Calculated results with some random noise added

monoclinic ZrO2, substitutional Cl on the O site with Si at a site normally held by Zr as its nearest neighbour
functional: approximate HSE06
energy gain upon Cl_O(+1) + Si_Zr(0) → Cl_O–Si_Zr(+1): 1.11 eV

Hf0.5Zr0.5O2 in hafnia's polar orthorhombic form, with Hf and Zr in alternate (001) planes, nearest-neighbor pair of Ga replacing a Hf atom and C substituting for O
functional: approximate HSE06
neutral binding energy: 4.61 eV

A-type La2O3, F substituting for O with a single Y atom replacing La as its nearest neighbour
functional: approximate HSE06
binding energy (attraction positive) for F_O(-1) + Y_La(0) → F_O–Y_La(-1): -0.29 eV

bixbyite In2O3, Si on In's site next to a vacancy of In
functional: approximate HSE06
remark: the host may rearrange around Si_In–v_In(+3); v_In(+2) can rearrange into a lower defect; the host may rearrange around v_In(+2)
binding energy with the Fermi level at the host's own trapped hole's level: 0.35 eV

m-HfO2, substitutional Y on the Hf site as a nearest neighbour of the Ta-on-Hf substitution
functional: approximate HSE06
binding energy (positive if they attract) (Ta_Hf(0) + Y_Hf(-1) → Ta_Hf–Y_Hf(-1)): -0.41 eV

hafnon, HfSiO4, B-on-Si substitution paired with one N atom in place of a host O atom at nearest-neighbour distance
functional: approximate HSE06
remark: B_Si–N_O(+4) has rearranged away from the named sites
binding energy of the +4 complex: 4.08 eV

CaF2 in Fm-3m, vacant Ca site immediately neighbouring a vacancy left by a missing Ca atom
functional: approximate HSE06
remark: the host may rearrange around v_Ca–v_Ca(0); the host may rearrange around v_Ca(0)
charge-neutral pair binding energy: 1.59 eV

β-Ga2O3 in C2/m, complex of the C-on-O substitution and S on the O sublattice at nearest-neighbour separation
functional: approximate HSE06
E_B (neutral): 1.12 eV